| Crystal | Space group | System | Method | Remark | Result |
|---|---|---|---|---|---|
| PbSe(110) (Fm-3m)/SrAl4O7(001) (C2/c) stack | - | - | ML-r²SCAN+rVV10 | - | shortest distance across 2.28 Å |
| SrLi6Si3Ge5S16 | P21 | - | ML-r²SCAN | - | universal anisotropy index 0.33 |
| triclinic Cu7Ga5 | #2 | - | ML-r²SCAN | - | vibrational free energy (1000 K) -420 meV/atom |
| tetragonal BeN3SmSr2 | #123 | - | ML-r²SCAN | - | density 5.23 g/cm³ |
| orthorhombic Mg2S2SeZn | #36 | chromium substitutional on magnesium, in the growth environment that most promotes this defect | ML-r²SCAN with HSE06 band edges | further charges may be stable | formation energy with Fermi level at valence band top (charge +2) -0.84 eV |
| I4/mmm Ca4Bi2O(001) on I-42d ZnCN2(100), fit 2 | - | - | ML-r²SCAN+rVV10 | - | interface dipole -0.22 eV |
| rhombohedral CaO6Sc2Si | #146 | - | ML-r²SCAN | - | size of hydrostatic d 4.76 pC/N |
| monoclinic HfMg9O14V3 | #6 | - | ML-r²SCAN+U | - | electron density of states mass 0.42 m_e |
| BaCd2Se3 | P-3m1 | - | ML-r²SCAN+rVV10 | - | zero point energy 18.9 meV/atom |
| rhombohedral Ac3InRb4Te8 | #166 | - | ML-r²SCAN+rVV10 shifted to the HSE06 gap | - | refractive index at 589 nm 2.79 |
| hexagonal AlRe6Si5Zr6 | #174 | - | ML-r²SCAN | - | magnetisation 0.015 T |
| orthorhombic BaGe2O8U | #63 | - | ML-r²SCAN + spin-orbit coupling | - | r2SCAN gap with the coupling 2.30 eV |